Approximate values from a learned model for materials that may not exist (not simulated directly):

Sr₂Mg₂As₃ [C2/m, #12] was studied in ML-r²SCAN, where its static dielectric constant equals 15.3.
Within ML-r²SCAN+rVV10 with HSE06 band edges, P-3m1 Ge2As2Te5(0001) on P63mc InN(0001)A is found to have a ΔEv (Ge₂As₂Te₅ relative to InN) of 1.36 eV.
Within an ML model of a learned potential, amorphous S₄₃As₃₁Te₂₆ is found to have a density (d) of 3.96 g/cm^3.
amorphous Co49Ti40Nb11 oxide was studied in ML-r²SCAN+rVV10 (remark: a learned potential made the glass), where its Young's modulus equals 107 GPa.
amorphous Hf₀.₃₆Al₀.₂₉Zr₀.₂₃Si₀.₁₂O₁.₅₄N₀.₂₁ was studied in ML-r²SCAN with HSE06's shift (remark: a learned potential made the glass; this method failed a lab check), where its estimated Eg (Tauc) equals 4.39 eV.
Within ML-r²SCAN+rVV10, double-layer SeH (remark: this method failed a lab check) is found to have a work of separation of 0.274 J/m².
Within ML-HSE, La₃Zn₄In₂SiAu₂ [P-3m1, #164] is found to have an estimated bandgap energy of 0.00 eV.
F incorporated on the S sublattice (FS) in BiRhS [P2₁3, #198] (at the allowed chemical potentials that minimize its formation energy) was studied in ML-r²SCAN with HSE06 band edges (remark: further charges may be stable), where its midgap formation energy equals 1.25 eV.
Within ML-r²SCAN+rVV10, germanium telluride(100) [Fm-3m, #225] is found to have a valence band maximum below the vacuum level of 4.39 eV.
the In₀.₆₂₅Al₀.₃₇₅As₀.₄₃₇₅Sb₀.₅₆₂₅/HgMgSe (31.25% Hg) interface on GaSb(001) was studied in ML-HSE06 with spin–orbit coupling (remark: this method failed a lab check), where its ΔEc (Hg₀.₃₁₂₅Mg₀.₆₈₇₅Se relative to In₀.₆₂₅Al₀.₃₇₅As₀.₄₃₇₅Sb₀.₅₆₂₅) equals -0.27 eV.
P incorporated on the O sublattice (PO) in barium zinc niobate [P-3m1, #164] (at the allowed chemical potentials that minimize its formation energy) was studied in ML-r²SCAN with HSE06 band edges (remark: further charges may be stable), where its midgap formation energy equals 2.66 eV.
a VB₂(10-11) (P6/mmm) contact on BAs(111)B (F-43m) was studied in ML-r²SCAN+rVV10 with HSE06 band edges (remark: this method failed a lab check), where its n-type SBH equals 1.36 eV.
Sc7Nb7Ge7B [P63/mmc] was studied in ML-r²SCAN, where its elastic shear modulus equals 89 GPa.
ErAl₃SiC₄ [I4/mcm, #140] was studied in ML-r²SCAN+rVV10, where its bulk modulus B0 equals 182 GPa.
AlGaGe2F10 [P2/m] was studied in ML-HSE, where its estimated bandgap energy equals 5.85 eV.
Within ML-r²SCAN, amorphous Lu₂O₃-doped Nb₂O₅ (23 mol% Lu₂O₃) (remark: a learned potential made the glass) is found to have a static relative permittivity εr of 19.9.
Within ML-r²SCAN, Mo₂AsS₂(103) [P2₁/m, #11] is found to have a work function φ of 4.80 eV.
Within ML-r²SCAN+rVV10 with HSE06 band edges, an Al(111) contact to 1L PdSe₂ (remark: this method failed a lab check) is found to have an n-type SBH of 0.93 eV.
Within ML-r²SCAN, quasi-harmonic to first order, Cu₂Sn₃O₈ [C2/m, #12] is found to have a r²SCAN orientation-averaged coefficient of linear thermal expansion at 300 K of 6.7 ×10⁻⁶ K⁻¹.
Within ML-HSE, the (010) surface of CrN [Cmcm] (from the bulk band edges) is found to have a valence band maximum below the vacuum level of 5.08 eV.
Within ML-r²SCAN, Fe₅Ga₂(001) [I4/mmm, #139] is found to have a work function φ of 4.21 eV.
Pt(001) on B-ended MoB2(0001) (rhombohedral MoB2 structure) was studied in ML-r²SCAN+rVV10 (remark: this method failed a lab check), where its work of separation equals 4.30 J/m².
Within ML-r²SCAN+rVV10 with HSE06 band edges, monolayer InSe on Cr(110) (remark: this method failed a lab check) is found to have an n-type SBH of 0.93 eV.
Within ML-r²SCAN, Zn2La2O5 [P-1] is found to have an estimated bandgap energy of 2.90 eV.
Within ML-r²SCAN+rVV10, CaO(100) (Fm-3m)/ThP(100) (Fm-3m) (remark: this method failed a lab check) is found to have a work of separation of 0.83 J/m².
Within ML-r²SCAN, K₂RuTaO₆(100) [Cmmm, #65] (from the bulk band edges) is found to have a valence band maximum below the vacuum level of 4.14 eV.
Within ML-HSE, amorphous Ge11Te89 (remark: a learned potential made the glass) is found to have an estimated Eg excluding tail states of 1.17 eV.
Within ML-r²SCAN, Cu₅AuP(111) [P4/mmm, #123] is found to have a work function φ of 4.79 eV.
Within ML-r²SCAN, amorphous Fe₅₇B₂₂Nb₂₁ (remark: a learned potential made the glass) is found to have a mass per unit volume of 7.62 g/cm^3.
Within an ML model of a dielectric-dependent hybrid with spin–orbit coupling, the SrHf₀.₇₅Sn₀.₂₅O₃/K₀.₅Ag₀.₅TaO₃ interface on La₀.₅Bi₀.₅Ga₀.₇₅In₀.₂₅O₃(001) (remark: this method failed a lab check) is found to have a ΔEv (SrHf₀.₇₅Sn₀.₂₅O₃ relative to K₀.₅Ag₀.₅TaO₃) of -0.73 eV.
CaMg₂(111) [Pmm2, #25] was studied in ML-r²SCAN+rVV10, where its work function φ equals 3.29 eV.
Within ML-r²SCAN+rVV10, SnS(100) (Pnma)/ZrAl₃(001) (I4/mmm) (remark: this method failed a lab check) is found to have a work of separation of 1.32 J/m².